Estimated by a model fitted to DFT

1. sapphire (aluminum(III) oxide), substitutional Be impurity at the Al site paired with a substitutional Ti impurity at the Al site: surrogate hybrid DFT (HSE06) E$_{bind}$ for Be$_{\mathrm{Al}}$[0] + Ti$_{\mathrm{Al}}$[+] ⇌ (Be$_{\mathrm{Al}}$–Ti$_{\mathrm{Al}}$)[+] (positive if bound) 0.29 eV
2. cubic yttrium sesquioxide, substitutional Be impurity at the Y site paired with a substitutional Nb impurity at the Y site: ML-hybrid DFT (HSE06) E$_{bind}$ for Be$_{\mathrm{Y}}$[0] + Nb$_{\mathrm{Y}}$[2+] ⇌ (Be$_{\mathrm{Y}}$–Nb$_{\mathrm{Y}}$)[2+] (positive if bound) 0.58 eV